Estimates, from a fitted model

For each compound: ML-estimated bulk modulus K [GPa]; ML-estimated Debye temperature Θ_D [K]
SrNiSnSb2 57 209
NH4P4O6Cl 18 292
Sr1.12La0.88CrWO6 160 433
RbFe2P2HO8 59 419
NdO2 160 412
PbSe0.52S0.48 52 172
Rb4PbO4 31 180
Al0.39Ta0.61S 100 292
AlP2 80 533
PbAlO2Br 46 227
Ir0.33Co0.67O2 220 497
Al1.002Ge0.0018Ga0.0012HS2 28 337
SmSbSe (space group P4/nmm, tetragonal) 71 237
CoH6O6Y 75 486
PbFe2Se3 36 182
CaH2Cl2O7 30 327
Ti0.3Zr0.7H1.5 120 497
Na3YNb3H3O12 64 415
GdPd3Ge0.396Si0.044 130 234
Yb0.42Ni4Sb5.5Sn6.5 80 265
Ni3H20Ru16O18 (space group C2/m, monoclinic) 130 392
HfNbZrY 79 213
Ba2O 16 124
BaBi2Se4 35 169